Surrogate-model predictions

| compound | symmetry | case | functional | migration barrier [eV] |
|---|---|---|---|---|
| In2O3 | Ia-3 | N migration by the interstitial mechanism, bixbyite, charge +1 | surrogate DFT (r2SCAN) | 1.88 |